Machine-learning estimates, not calculations

When the W_Ga-H_i complex in beta-Ga2O3 (C2/m) is calculated with estimated HSE06, the stabilization energy of the pair in W_Ga(0) + H_i(+1) → W_Ga–H_i(+1) is 0.11 eV.
When As on Hf's site next to interstitial Li in baddeleyite-type HfO2 is calculated with ML-predicted HSE06, the binding energy with the Fermi level at mid-gap is 0.25 eV.
We ran ML-predicted HSE06 on Mo on C's site next to Se on Si's site in 4H-SiC and found that its binding energy of the complex formed via Mo_C(0) + Se_Si(0) → Mo_C–Se_Si(0) is 1.49 eV.
When a nearest-neighbor pair of a rhenium atom occupying an aluminum site and substitutional iron on the aluminum sublattice in α-Al2O3 (R-3c) is calculated with ML-predicted HSE06, the binding energy (attraction positive) for Fe_Al(-2) + Re_Al(-2) → Fe_Al–Re_Al(-4) is -0.22 eV.
We ran ML-predicted HSE06 on a complex of Sr replacing a Ga atom and Zn at a Ga site in wurtzite GaN and found that its equilibrium binding energy at the conduction band's bottom is -0.41 eV.